Machine-learning estimates, not calculations

When the Sr_Al-H_i pair in θ-Al2O3 is calculated with ML-predicted HSE06, the binding energy (attraction positive) for Sr_Al(+1) + H_i(+1) → Sr_Al–H_i(+2) is 0.21 eV.
We ran ML-HSE06 on Sc on Ce's site next to interstitial Li in fluorite CeO2 and found that its binding energy (positive if they attract) (Sc_Ce(-1) + Li_i(+1) → Sc_Ce–Li_i(0)) is 0.62 eV.
When an extra, interstitial Cr atom beside a Be_i interstitial in bixbyite In2O3 is calculated with ML-HSE06 (remark: shallow levels aren't counted), the ε(+3/+2) above the valence band maximum is 1.6 eV.
When an I_Se substitution next to an extra, interstitial C atom in zinc-blende ZnSe is calculated with surrogate HSE06, the binding energy (positive if they attract) (Fermi level at mid-gap) is 0.19 eV.
When O_Ta bound to a nearest-neighbour Ta vacancy in TaC in Fm-3m (rock-salt) is calculated with ML-r2SCAN, the rate-limiting migration barrier is 5.24 eV.
When the first-neighbour pair formed by S on the Si sublattice and one S atom in place of a host Si atom in 4H-SiC in P63mc is calculated with estimated HSE06 (remark: shallow levels aren't counted), the +2/+1 level, VBM-referenced is 2.14 eV.
We ran ML-estimated HSE06 on the Ca_Si-Mn_Si pair in orthorhombic Si2N2O (remark: shallow levels aren't counted) and found that its -3/-4 thermodynamic level below the CBM is 1.53 eV.
When the nearest-neighbour pair of the F_i defect and one Li atom in an interstitial position in germanium is calculated with surrogate HSE06, the reaction energy gain for F_i(-1) + Li_i(+1) → F_i–Li_i(0) is 0.55 eV.
When a nearest-neighbor pair of hafnium in place of one aluminum atom and iron replacing an aluminum atom in 2H-AlN is calculated with ML-estimated HSE06, the binding energy evaluated at mid-gap is 0.27 eV.
We ran estimated HSE06 on interstitial C next to interstitial Co in silicon (remark: shallow levels aren't counted) and found that its (0/-1) level measured from the valence band maximum is 0.87 eV.
When a complex of the Ta_Hf substitutional defect and Br occupying one O site at nearest-neighbour separation in monoclinic HfO2 is calculated with ML-HSE06, the neutral binding energy is 0.96 eV.
When a vacancy of Zr next to interstitial Na in HfZrO4 in Pc (an ordered alloy) is calculated with ML-predicted HSE06, the fixed-charge binding energy (q = +1) is 1.69 eV.
We ran ML-predicted HSE06 on interstitial Bi atoms [+2] in zinc-blende ZnTe and found that its migration barrier is 1.27 eV.
When substitutional In on the Ga site paired with substitutional Sn on the Ga site at nearest-neighbour distance in wurtzite GaN in P63mc is calculated with ML-estimated HSE06, the binding energy with pair and constituents neutral is -0.02 eV.
When the Ca_La-Si_La complex in hexagonal La2O3 is calculated with surrogate HSE06 (remark: shallow levels aren't counted), the transition level above valence band (0/-2) is 4.76 eV.
We ran ML-HSE06 on the nearest-neighbour pair of Si on the Zn sublattice and Cd at a site normally held by Zn in wurtzite ZnO and found that its binding energy with the Fermi level at the valence band's top is -0.14 eV.
When H_int^-1 in TiO2 in I41/amd (anatase) is calculated with ML-estimated r2SCAN, the kinetic barrier to long-range diffusion is 0.63 eV.
We ran surrogate HSE06 on Li in place of one Mg atom next to Lu on the Mg site in periclase (MgO) and found that its pair binding energy at total charge +1 is 0.21 eV.
When the C interstitial in the first coordination shell of the Be-on-Zr substitution in monoclinic ZrO2 is calculated with surrogate HSE06 (remark: shallow levels aren't counted), the position of the +4/+2 level above the VBM is 0.49 eV.
We ran ML-HSE06 on Zn in place of one Ga atom beside Cu on the Ga site in beta-Ga2O3 in C2/m (remark: shallow levels aren't counted) and found that its ε(-2/-3) referenced to the valence band edge is 3.34 eV.
When the nearest-neighbour pair of B on the Ga sublattice and a single Ga atom replacing Zn in InGaZnO4 in P2/m (an ordered alloy) is calculated with ML-predicted HSE06, the pair binding energy for a Fermi level at the conduction band's bottom is 0.14 eV.
We ran surrogate HSE06 on the Si_Hf-Zr_Si complex in hafnon, HfSiO4 and found that its binding energy evaluated at the conduction band's bottom is 0.8 eV.
When vacancy-mediated Ta_Sc (V_Sc partner), q = -1 in Sc2O3 (bixbyite) is calculated with estimated HSE06, the migration barrier is 3.44 eV.
We ran ML-HSE06 on P_As bound to a nearest-neighbour As vacancy carrying total charge +3 in zinc-blende AlAs and found that its migration energy is 2.13 eV.